Estimated by a model fitted to DFT

surrogate r2SCAN+rVV10 gives hexagonal Be(0001) grown on tetragonal Sn(101) a work of interfacial separation of 1.39 J m-2. surrogate r2SCAN+rVV10 gives P-4m2 CdZnTe2(100) [zincblende (110)] on Fm-3m LaP(100) a work of interfacial separation of 0.83 J m-2. surrogate r2SCAN+rVV10 gives bcc V(111) grown on hexagonal PdTe(10-10) a work of interfacial separation of 3.33 J m-2. surrogate r2SCAN+rVV10 gives the CuZn(110)–VB(111) interface (remark: this method has passed no lab check, and failed one on pairs that react) a work of separation (WoS) of 3.41 J m-2. surrogate r2SCAN+rVV10 predicts that rhombohedral RbLuSe2(10-14) grown on α-BiNbO4(010) has a work of interfacial separation of 0.5 J m-2. surrogate r2SCAN+rVV10 predicts that the W(110)–Li2SiO3(100) interface (remark: this method failed a lab check: a work of adhesion's change between two substrates) has a work of separation (WoS) of 0.77 J m-2. surrogate r2SCAN+rVV10 gives trigonal TiSe2(0001) grown on hexagonal CaAgAs(0001) (remark: this method failed a lab check: work of separation) a work of interfacial separation of 0.82 J m-2. surrogate r2SCAN+rVV10 gives orthorhombic Ir2Si(100) grown on monoclinic NbTe2(20-1) a work of interfacial separation of 1.78 J m-2. surrogate r2SCAN+rVV10 predicts that I4/mmm La2BiO2(101) on P-421m BaSe3(100) (remark: this method failed a lab check: work of separation) has a work of interfacial separation of 2.05 J m-2. surrogate r2SCAN+rVV10 predicts that hexagonal Mo2GaC(0001) grown on tetragonal Ba2SnO4(001) (remark: this method failed a lab check: work of separation) has a work of interfacial separation of 1.25 J m-2. surrogate r2SCAN+rVV10 predicts that orthorhombic Ti3B4(001) grown on B2 HoRh(100) has a work of interfacial separation of 4.19 J m-2. surrogate r2SCAN+rVV10 gives P63/mcm Nb5N6(10-12) on Pnma Cr3C(010) a work of interfacial separation of 4.28 J m-2. surrogate r2SCAN+rVV10 predicts that C40 NbGe2(0001) grown on L12 NbIr3(111) has a work of interfacial separation of 4.56 J m-2. surrogate r2SCAN+rVV10 gives Fm-3m ZrC(100) on I-42m Cu2WS4(001) (remark: this method failed a lab check: work of separation) a work of interfacial separation of 0.45 J m-2. surrogate r2SCAN+rVV10 gives marcasite-type CuSe2(101) grown on orthorhombic Na2PtO2(010) (remark: this method failed a lab check: work of separation) a work of interfacial separation of 0.78 J m-2. surrogate r2SCAN+rVV10 predicts that Fm-3m Co(100) on P4/mmm TaRu(101) has a work of interfacial separation of 4.99 J m-2. surrogate r2SCAN+rVV10 predicts that the Sn(100)–BaWO4(001) interface (remark: this method failed a lab check: a work of adhesion's change between two substrates) has a work of separation (WoS) of 0.33 J m-2. surrogate r2SCAN+rVV10 predicts that C2/m Pt3Si(11-1) on F-43m SiGe(110) (remark: this method failed a lab check: work of separation) has a work of interfacial separation of 2.94 J m-2. surrogate r2SCAN+rVV10 predicts that D03 Fe3Si(110) grown on hexagonal AlN(0001)B (remark: this method failed a lab check: work of separation) has a work of interfacial separation of 2.22 J m-2. surrogate r2SCAN+rVV10 gives hexagonal NbSi2(10-11) grown on rhombohedral RhF3(01-12) (remark: this method failed a lab check: work of separation) a work of interfacial separation of 2.67 J m-2. surrogate r2SCAN+rVV10 gives cubic KCl(100) grown on cubic KHgF3(100) a work of interfacial separation of 0.9 J m-2. surrogate r2SCAN+rVV10 gives bcc Li(111) grown on cubic BeS(110) (remark: this method failed a lab check: work of separation) a work of interfacial separation of 0.58 J m-2. surrogate r2SCAN+rVV10 predicts that hexagonal AuSn(0001) grown on hexagonal LaSeF(10-12) (remark: this method failed a lab check: work of separation) has a work of interfacial separation of 1.07 J m-2. surrogate r2SCAN+rVV10 gives tetragonal ZrSiS(001) grown on CrB-type NiB(010) a work of interfacial separation of 0.94 J m-2. surrogate r2SCAN+rVV10 gives Pnnm NiSb2(010) on R-3 MnTiO3(01-12) (remark: this method failed a lab check: work of separation) a work of interfacial separation of 0.66 J m-2. surrogate r2SCAN+rVV10 predicts that hexagonal GaN(11-20) grown on cubic Cu3VS4(110) has a work of interfacial separation of 0.92 J m-2. surrogate r2SCAN+rVV10 predicts that fcc Rh(111) grown on hexagonal MoS2(0001) (remark: this method failed a lab check: work of separation) has a work of interfacial separation of 1.67 J m-2. surrogate r2SCAN+rVV10 predicts that CsCl-type NdCd(111) grown on cubic LuMg(111) has a work of interfacial separation of 2.54 J m-2. surrogate r2SCAN+rVV10 gives P4/mmm FeNi(100) on Fm-3m TiN(100) a work of interfacial separation of 2.28 J m-2. surrogate r2SCAN+rVV10 gives hexagonal Zr(10-11) grown on orthorhombic Nb2C(100) a work of interfacial separation of 4.4 J m-2. surrogate r2SCAN+rVV10 gives the TiN(001)–W5Si3(101) interface (remark: this method has passed no lab check, and failed one on pairs that react) a work of separation (WoS) of 2.85 J m-2. surrogate r2SCAN+rVV10 predicts that Pca21 ZrO2(100) on R-3m BaSiF6(10-10) has a work of interfacial separation of 0.76 J m-2.